Estimates, from a fitted model

ML-estimated low-frequency dielectric constant:
erbium calcium manganese oxide Er0.98Ca0.02MnO3 = 17.3
manganese tin oxide Mn3SnO8 = 19.3
Sr2Dy0.8Er0.2NbCe0.018O6.04 = 29.1
TaSr2SbO6 = 42.7
La6Ba3Si2O16 = 19.2
TbSnNbO6 = 20.0
CuBrF = 6.4
TbTiSbO6 = 19.1